# Output of a DFT surrogate for possibly hypothetical materials (not first-principles results)

We ran ML-DFT (r2SCAN) on Cu4W3MoO16 in P1 (at 300 K) and found that its lattice thermal conductivity κ_pure of isotopically pure material is 2.7 W/m·K.
We ran ML-DFT (r2SCAN) on the (001) facet of BaSrMgSi2O7 in P-1 (from the bulk band edges) and found that its ionization potential is 5.8 eV.
When the neutral Ba vacancy in Ba2CoSbO6 in R-3m (Ba-rich) is calculated with ML-r2SCAN+U, the formation enthalpy is 9.5 eV.
When amorphous Ta62Y23Ti11Si4 oxide is calculated with ML-r2SCAN with HSE06's shift (remark: a learned potential made the glass; this method failed a lab check), the estimated Tauc band gap is 4.6 eV.
When the (001) facet of trizinc diphosphate in P21/c (from the bulk band edges) is calculated with ML-hybrid DFT (HSE06), the ionization potential is 8.3 eV.
We ran ML-DFT (r2SCAN) on the (100) surface of GaC5NH5I3 in P-1 and found that its ionization potential is 6.1 eV.
When the (110) facet of lithium metathiogermanate in Cmc21 (from the bulk band edges) is calculated with ML-DFT (r2SCAN), the ionization potential is 6.4 eV.
We ran ML-DFT (r2SCAN) on Ta2NiP in Amm2 and found that its free-carrier plasma frequency is 3.8 eV.
When cubic GaAs (100) covered by trigonal La2O2Se (01-11) is calculated with ML-r2SCAN+rVV10 with HSE06 band edges, the valence band discontinuity ΔEv (positive if higher in La2O2Se) is -1.6 eV.
When Mg3CaMn3HfO12 in Amm2 is calculated with ML-r2SCAN+U, the me* is 0.8 m_e.
We ran ML-DFT (r2SCAN) on Y5Ni4Ag2Ge5Te4 in R32 and found that its bulk modulus B is 83 GPa.
We ran ML-DFT (r2SCAN) on a neutral S vacancy in CuInSeS in I212121 (S-rich) and found that its formation enthalpy is 2.3 eV.